# Values estimated by a neural network

BaSrCa₃Mg₃S₈ (P4/mmm, No. 123) was studied in ML-r2SCAN+rVV10, where its max. phononic bandgap width equals 2 cm-1. Within ML-r2SCAN+rVV10, BaHBr(001) on PbSe(100) is found to have a closest atomic contact across the interface of 3.3 Å.